| Compound | Symmetry | System | Theory | Remark | Result |
|---|---|---|---|---|---|
| junction between In0.0625Ga0.9375As and GaAs, strained to InP (001) | - | - | ML-HSE06 + spin-orbit coupling | this method failed a lab check | electron barrier from the first layer into the second 0.07 eV |
| TiNiNAl | F-43m | - | ML-r2SCAN meta-GGA | - | formation energy -1.06 eV per atom |
| Ca2SnO4 (calcium orthostannate) | Imma, No. 74 | cobalt-for-tin substitution (Co_Sn), at the allowed chemical potentials that minimize its formation energy | ML-r²SCAN with HSE06 band edges | further charges may be stable | formation energy with Fermi level in mid gap 1.15 eV |
| EuLuCuS3 | Cmcm, No. 63 | - | ML-r2SCAN meta-GGA | - | mean linear thermal expansion at 300 K 13.8 ppm/K |